These notes report only estimates from a machine-learned model of what the named methods would give, not calculations or measurements. Some random noise has been added.

Our surrogate HSE06 estimate of the neutral binding energy (referenced to the two isolated neutral defects, positive if pairing is favoured) for a single Nb interstitial adjacent to the Ni interstitial in germanium is about 0.99 eV.
We report the surrogate HSE06 overall cluster binding energy (all species neutral, positive when more stable than the fully separated parts) for a vacant site bordered by one As and one Se in substitutional positions in Si as 4.4 eV.
Question: For a pair of adjacent defects in germanium comprising Si on the Ge sublattice and a substitutional Pt atom, what is the binding energy (cost of moving the two defects far apart, all species neutral) in surrogate HSE06? Answer: 0.3 eV.
The interstitial trapping energy that surrogate HSE06 assigns to a vacant site bordered by three Bi in substitutional positions in silicon with the Ta_i defect attached (remark: all defects neutral) is 1.4 eV.
With exchange and correlation described by surrogate HSE06, the interstitial-to-cluster binding energy for interstitial Ag held at a vacancy with two Sb on neighbouring lattice sites in germanium (remark: all defects neutral) is about 2.69 eV.
In this work, the binding energy (neutral pair relative to its separate neutral parts, positive if bound) for an extra Ag atom between lattice sites paired with a single Ag interstitial at nearest-neighbour distance in Ge at the surrogate HSE06 level is about 1.1 eV.
Turning to the vacancy-dopant cluster Te4V in silicon after capturing an extra Pt atom between lattice sites, the surrogate HSE06 trapping energy (energy released when the neutral cluster binds one more neutral interstitial) amounts to 0.5 eV.
If you need the pairwise binding energy for a single Mg atom replacing Ge adjacent to interstitial Mn in Ge (Fd-3m) (remark: all defects neutral), surrogate HSE06 gives 1.8 eV.
Checked the surrogate HSE06 pair binding energy (energy of the isolated neutral defects minus that of the neutral pair) for the first-neighbour pair formed by a single Na atom replacing Si and substitutional Sr on the Si site in SiGe, ordered as zinc blende (the real alloy is random) and got 1.8 eV.
In surrogate HSE06, the neutral complex binding energy associated with Be substituting for Ge immediately neighbouring the Ba-on-Ge substitution in SiGe (F-43m) is 1.3 eV.
With exchange and correlation described by surrogate HSE06, the defect-defect binding energy for a defect pair in SiGe, ordered as zinc blende (the real alloy is random) with one Ca atom in place of a host Ge atom next to the Pd_Si substitutional defect (remark: all defects neutral) is 1.96 eV.
When the defect in Ge (Fd-3m) made by adding interstitial Cr to the Mg3V complex is treated with surrogate HSE06, the trapping energy (energy released when the neutral cluster binds one more neutral interstitial) is 2.7 eV.
According to surrogate HSE06, the binding energy (cost of moving the two defects far apart, all species neutral) for an interstitial W atom with one Li atom in place of a host Si atom as its nearest neighbour in SiGe, ordered as zinc blende (the real alloy is random) equals 2.05 eV.
The trapping energy (energy released when the neutral cluster binds one more neutral interstitial) for a monovacancy with three N substituted in its first shell in Si after capturing interstitial Sc, according to surrogate HSE06, is 3.3 eV.
